Estimated by a model fitted to DFT

| Compound | Space group | System | Theory | Complex binding energy for (B_Hf–Hf_i)^- from B_Hf^- + Hf_i^0 (isolated defects minus complex) [eV] |
|---|---|---|---|---|
| HfO2 | Pca21 | B on Hf's site next to interstitial Hf | ML-estimated HSE | 2.56 |